Estimated by a model fitted to DFT

ML-estimated r²SCAN+rVV10 predicts that a Nb(111)/SnO₂(100) stack (remark: this method failed a lab check: work of separation) has a work of separation of 4.23 J/m². ML-estimated r²SCAN+rVV10 gives a PtGe₂(110)/Li₂CeP₂(10-11) stack (remark: this method failed a lab check: work of separation) a work of separation of 1.01 J/m². ML-estimated r²SCAN+rVV10 predicts that a tetragonal YSi₂(101)/NiS(11-20) stack has a work of separation of 2.27 J/m². ML-estimated r²SCAN+rVV10 gives Fm-3m ScS(100) on Fddd TiSi2(111) a work of separation of 1.1 J/m². ML-estimated r²SCAN+rVV10 predicts that P21/m Pt6Si5(001) on Fd-3m LaNi2(100) has a work of separation of 3.5 J/m². ML-estimated r²SCAN+rVV10 predicts that a cubic SrZrO₃(110)/Ge(110) stack has a work of separation of 1.31 J/m². ML-estimated r²SCAN+rVV10 gives an Au(111)/CuCl(110) stack (remark: this method failed a lab check: work of separation) a work of separation of 0.91 J/m². ML-estimated r²SCAN+rVV10 gives Cd(0001) on a CaTiO₃(100) substrate (remark: this method failed a lab check: a work of adhesion's change between two substrates) a work of separation of 0.52 J/m². ML-estimated r²SCAN+rVV10 predicts that a Nb₄AlC₃(0001)/hexagonal MoTe₂(0001) stack (remark: this method failed a lab check: work of separation) has a work of separation of 1.71 J/m². ML-estimated r²SCAN+rVV10 predicts that Tl(0001) on a HfC(001) substrate (remark: this method has passed no lab check, and failed one on pairs that react) has a work of separation of 1.16 J/m². ML-estimated r²SCAN+rVV10 gives a TaTe₄(100)/BaNb₄O₆(001) stack a work of separation of 0.84 J/m². ML-estimated r²SCAN+rVV10 predicts that a MgPd(110)/ZrPtGe(100) stack has a work of separation of 2.76 J/m². ML-estimated r²SCAN+rVV10 gives a Ti₃AlC(100)/LaOF(101) stack (remark: this method failed a lab check: work of separation) a work of separation of 1.27 J/m². ML-estimated r²SCAN+rVV10 predicts that a TiAlN₂(110) [rock salt (100)]/ScPtSb(100) stack (remark: this method failed a lab check: work of separation) has a work of separation of 1.34 J/m². ML-estimated r²SCAN+rVV10 predicts that Pb(001) on a baddeleyite-type HfO₂(−111) substrate (remark: this method failed a lab check: a work of adhesion's change between two substrates) has a work of separation of 0.49 J/m². ML-estimated r²SCAN+rVV10 predicts that a PdGe(111)/Hf(0001) stack has a work of separation of 3.87 J/m². ML-estimated r²SCAN+rVV10 gives a TiGe₂(111)/TaON(100) stack (remark: this method failed a lab check: work of separation) a work of separation of 1.46 J/m². ML-estimated r²SCAN+rVV10 gives a Pt₂Si(112)/TiN(100) stack a work of separation of 1.76 J/m². ML-estimated r²SCAN+rVV10 gives a Ni₃Ge(110)/Ba₃MgNb₂O₉(11-20) stack (remark: this method failed a lab check: work of separation) a work of separation of 1.54 J/m². ML-estimated r²SCAN+rVV10 gives a Sn(100)/WP₂(010) stack a work of separation of 1.15 J/m². ML-estimated r²SCAN+rVV10 predicts that a SrNbO₃(100)/Pd(100) stack has a work of separation of 3.22 J/m². ML-estimated r²SCAN+rVV10 gives Pb(001) on a TaN-ended Ta₂N(11−21) substrate (remark: this method has passed no lab check, and failed one on pairs that react) a work of separation of 1.87 J/m². ML-estimated r²SCAN+rVV10 gives Pmn21 Cu2CdGeS4(010) on P63mc ZnS(10-10) a work of separation of 0.56 J/m². ML-estimated r²SCAN+rVV10 gives a CaIn₂P₂(0001)/YF₃(101) stack a work of separation of 0.61 J/m². ML-estimated r²SCAN+rVV10 predicts that Na(110) on a VC(110) substrate (remark: this method has passed no lab check, and failed one on pairs that react) has a work of separation of 1.82 J/m². ML-estimated r²SCAN+rVV10 predicts that a Cd(0001)/SiC(111)B [F-43m] stack (remark: this method failed a lab check: work of separation) has a work of separation of 2.09 J/m². ML-estimated r²SCAN+rVV10 predicts that a SrNbO₃(100)/Cr₅B₃(001) stack has a work of separation of 3.02 J/m². ML-estimated r²SCAN+rVV10 predicts that an YSi(010)/Pt₃Ge₂(001) stack has a work of separation of 2.3 J/m². ML-estimated r²SCAN+rVV10 predicts that Sr(001) on Ni2Si(210) (Co2Si structure) (remark: this method has passed no lab check, and failed one on pairs that react) has a work of separation of 1.87 J/m². ML-estimated r²SCAN+rVV10 gives a Pt₂Ge₃(100)/Mo₂GaC(0001) stack a work of separation of 3.78 J/m². ML-estimated r²SCAN+rVV10 predicts that a CoB(001)/TiGa₃(001) stack has a work of separation of 3.88 J/m². ML-estimated r²SCAN+rVV10 predicts that Fddd TiGe2(010) on R-3m B(10-11) (remark: this method failed a lab check: work of separation) has a work of separation of 3.31 J/m².